Properties predicted by machine learning for materials that may not exist:

Q: What does ML-r²SCAN+rVV10 give for Cu(111) on Cu2O(111) (cuprite structure) (remark: this method failed a lab check)?
A: The interface separation energy is 2.06 J/m2.

Q: What does ML-DFT (r2SCAN) give for the Ba–Ga antisite pair in GaBa [Cmcm] (charge: 0)?
A: The antisite pair formation energy (nearby sites) is 2.74 eV.

Task: estimate the ML model of a learned potential result for amorphous (Al2O3)0.422(Y2O3)0.413(SiO2)0.165.
Answer: ρ 4.00 g/cm^3

Q: What does ML-r²SCAN+rVV10 give for a (33-1)-oriented C15H15FN2OS surface [Cc] (from the bulk band edges)?
A: The valence band maximum below the vacuum level is 5.43 eV.